{"compound": "vanadium fluoride V3F14", "space_group": "P2_1/c, No. 14", "method": "ML-r2SCAN meta-GGA", "electronic permittivity by r2SCAN": 2.69}
{"compound": "Y8AuIr5 intermetallic", "space_group": "I-4, No. 82", "method": "ML-r2SCAN meta-GGA", "formation energy [eV/atom]": -0.83}
{"compound": "Zn0.875Hg0.125Te/GaSb heterostructure on a (110) AlAs0.4375Sb0.5625 substrate", "method": "ML-HSE06 + SOC", "remark": "this method failed a lab check", "electron barrier from the first layer into the second [eV]": -0.35}
{"compound": "ordered In0.25Al0.75N", "space_group": "Cm, No. 8", "system": "indium vacancy defect (Vac_In)", "method": "ML-HSE06 hybrid DFT", "remark": "further charges may be stable", "transition level above valence band (0/-1) [eV]": 1.67}
{"compound": "tantalum molybdenum nitride Ta2MoN2", "space_group": "Pbcn, No. 60", "method": "ML-HSE06 hybrid DFT", "estimated band gap [eV]": 0.00}
{"compound": "calcium magnesium manganese oxide Ca4Mg6Mn15O40", "space_group": "C2, No. 5", "method": "ML-r2SCAN+U and HSE06", "electronic permittivity": 4.62}
{"compound": "Mn3GeO5", "space_group": "P2_1, No. 4", "system": "nitrogen dopant on an oxygen site (N_O)", "method": "ML-r2SCAN with HSE06 band edges", "remark": "further charges may be stable", "transition level above valence band (+1/0) [eV]": 0.33}
{"compound": "erbium ruthenium gold selenide ErRuAu2Se4", "space_group": "P-43m, No. 215", "method": "ML-r2SCAN meta-GGA", "bulk modulus [GPa]": 66}
{"compound": "bütschliite K2Ca(CO3)2", "method": "ML-HSE06 hybrid DFT", "electronic permittivity": 2.37}
{"compound": "ordered Sr0.5Ca0.5Y2IrO6", "space_group": "Cc, No. 9", "method": "ML-r2SCAN meta-GGA", "electron effective mass [m_e]": 11.4}
{"compound": "TaMnIrPt intermetallic", "space_group": "Pmmm, No. 47", "method": "ML-r2SCAN meta-GGA", "formation energy [eV/atom]": -0.61}
{"compound": "MgBeSn2As4", "space_group": "I-4", "system": "Mg vacancy", "method": "ML-r2SCAN+rVV10 with HSE06 band edges", "remark": "further charges may be stable", "transition level above valence band (+1/0) [eV]": 0.35}